Machine-learning estimates, not calculations

According to ML-estimated r²SCAN+rVV10, MnSb (10-10)/Cu2ZnSiTe4 (001) (remark: this method failed a lab check: work of separation) has a work of separation of 0.7 J/m².
At the ML-estimated r²SCAN+rVV10 level, GdSb (100)/BiTi8O7 (010) shows a work of separation of 1.5 J/m².
At the ML-estimated r²SCAN+rVV10 level, LaH2 (111)/HfGeO4 (001) (remark: this method failed a lab check: work of separation) shows a work of separation of 1.8 J/m².
At the ML-estimated r²SCAN+rVV10 level, NbGa3 (101)/Ti3AlC2 (0001) shows a work of separation of 3.8 J/m².
At the ML-estimated r²SCAN+rVV10 level, Pm-3m ScPt(111) on Pnma Sb2Se3(100) (remark: this method failed a lab check: work of separation) shows a work of separation of 2.2 J/m².
At the ML-estimated r²SCAN+rVV10 level, YNi2 (110)/Li (100) shows a work of separation of 1.9 J/m².
At the ML-estimated r²SCAN+rVV10 level, Ni3Ge (110)/TiGe2 (010) shows a work of separation of 3.8 J/m².
According to ML-estimated r²SCAN+rVV10, TiRe (110)/bcc W (111) has a work of separation of 5.1 J/m².
According to ML-estimated r²SCAN+rVV10, HfN (100)/Zr3AlN (001) has a work of separation of 2.6 J/m².
At the ML-estimated r²SCAN+rVV10 level, P-6m2 WN(10-10) on R-3m CuInO2(11-20) (remark: this method failed a lab check: work of separation) shows a work of separation of 1 J/m².
According to ML-estimated r²SCAN+rVV10, Li2Se (110)/AgScO2 (01-12) has a work of separation of 0.6 J/m².
At the ML-estimated r²SCAN+rVV10 level, LiZnN (110)/AlGaAs2 (100) [zincblende (110)] shows a work of separation of 1.4 J/m².
According to ML-estimated r²SCAN+rVV10, the Ta2O5 (111) (B-type pentoxide type)/Pd (001) interface (remark: this method failed a lab check: a work of adhesion's change between two substrates) has a work of separation of 1.1 J/m².
According to ML-estimated r²SCAN+rVV10, the BaSO4 (100) (baryte type)/Al (001) interface (remark: this method failed a lab check: a work of adhesion's change between two substrates) has a work of separation of 0.5 J/m².
According to ML-estimated r²SCAN+rVV10, Pnnm Pd2B(110) on R-3c AlF3(10-14) (remark: this method failed a lab check: work of separation) has a work of separation of 0.5 J/m².
According to ML-estimated r²SCAN+rVV10, V (110)/AuI (001) (remark: this method failed a lab check: work of separation) has a work of separation of 1.9 J/m².